Crystal, Space group, Case, Method, Remark, Result
amorphous Fe60B28Co12, -, -, ML-DFT-r2SCAN, a learned potential made the glass, volumetric mass density 7.4 g/cm^3
Fm-3m YH2(110) on Fm-3m MnSe(100), -, -, ML-r2SCAN+rVV10 with HSE06 band edges, this method failed a lab check, φ_Bn 0.9 eV
KNbO3/KTa0.5Nb0.5O3 heterojunction on a (001) PrScO3 substrate, -, -, an ML model of a dielectric-dependent hybrid with spin–orbit coupling, this method failed a lab check, conduction band lineup (KTa0.5Nb0.5O3 measured from KNbO3) 0.3 eV
Sr3MoO6, #14, -, ML-DFT-r2SCAN, -, formation energy from the elements -2.9 eV/atom
AuSb2/AlGaN2(000-1) Schottky junction, -, -, ML-r2SCAN with HSE06 band edges, this method failed a lab check, φ_Bn 2.4 eV
a-Zr0.5Dy0.5O1.5N0.17 on InGaAs2, -, -, ML-r2SCAN with hybrid band edges, a learned potential made the glass; this method failed a lab check; 4f levels left out, ΔE_c (Zr0.5Dy0.5O1.5N0.17 relative to InGaAs2) 2.4 eV
a-W0.77Si0.23O2.77, -, -, ML-r2SCAN+rVV10, a learned potential made the glass, elastic modulus 40 GPa
a-Mg0.48Si0.27Al0.13Ta0.12O1.515, -, -, ML-DFT-HSE06, a learned potential made the glass, estimated electronic gap counting tail states 5.3 eV
Ag3TaO4, C2/c, (11-1) surface, ML-DFT-r2SCAN, -, ionization energy 5.6 eV
Fe2Ti8O19, #2, -, ML-r2SCAN+U, without LO-TO splitting, highest Γ-point phonon frequency 824 1/cm
HfMo2O8, #43, "neutral missing oxygen atom, O-rich growth conditions", ML-r2SCAN+rVV10, -, energy of formation 4.0 eV
rhombohedral RbLaS2(10-11)/tetragonal CuAlS2(110) stack, -, -, ML-r2SCAN+rVV10 with HSE06 band edges, -, valence band lineup (RbLaS2 measured from CuAlS2) -0.4 eV
Ga17Sb9Sc52W22 metallic glass, -, -, ML-r2SCAN+rVV10, a learned potential made the glass, volumetric mass density 6.9 g/cm^3
Np7Ti4Te12As7, #129, -, ML-DFT-HSE06, -, estimated energy band gap 0.0 eV
SnGeO4, #65, hydrogen interstitial, ML-r2SCAN with HSE06 band edges, further charges may be stable, (+/0) level relative to the valence band maximum 2.9 eV
Mn2Ru(CN)6, #162, -, ML-DFT-r2SCAN, -, formation energy from the elements 0.0 eV/atom
Ca2Pt12Ge7(10-10) surface, #147, -, ML-DFT-PBEsol, -, WF 4.6 eV
K2Cr2HAsO10, P3221, "O vacancy, in the growth that favours it most", ML-r2SCAN with HSE06 band edges, further charges may be stable, formation energy (E_F = E_g/2) 0.7 eV
LaScZn10(010) surface, #47, -, ML-DFT-r2SCAN, -, surface formation energy 1.2 J/m2
Sr3PtTi2O9, #165, -, ML-DFT-HSE06, -, ε_inf 5.3
monolayer PtTe2 on In(101), -, -, ML-r2SCAN+rVV10, -, work of separation without relaxation 0.6 J/m2
Ca3In7Sn6As2N8, #164, "neutral missing nitrogen atom, N-rich growth conditions", ML-r2SCAN+rVV10, -, energy of formation 1.0 eV
K2MnTe3S4O8, #13, -, ML-r2SCAN+U, -, m_e* 2.4 m_e
Ti6AsAuSe14, #150, -, ML-r2SCAN+rVV10, -, formation energy from the elements -1.0 eV/atom